Estimated by a model fitted to DFT

Crystal; Method; Remark; Separation work [J m⁻²]
P-6m2 WC(11-20) on Fd-3m Mg2GeO4(111); estimated r²SCAN+rVV10; this method failed a lab check: work of separation; 2.77
TmTl(111)/VN(100) interface; estimated r²SCAN+rVV10; -; 1.85
SrBi₂Ta₂O₉(110)/RbAu(110) interface; estimated r²SCAN+rVV10; -; 0.93
TiSi₂(010) [Fddd]/TaGe₂(101̄1) interface; estimated r²SCAN+rVV10; -; 3.06
LuPd(100)/MnSb(101̄0) interface; estimated r²SCAN+rVV10; -; 2.45
Pd₃Te₂(010)/Ca₂ZnN₂(001) interface; estimated r²SCAN+rVV10; this method failed a lab check: work of separation; 1.23
P63/mmc Er(0001) on Cmcm InI(001); estimated r²SCAN+rVV10; this method failed a lab check: work of separation; 1.7
WP₂(010)/RbTmS₂(101̄1) interface; estimated r²SCAN+rVV10; this method failed a lab check: work of separation; 0.64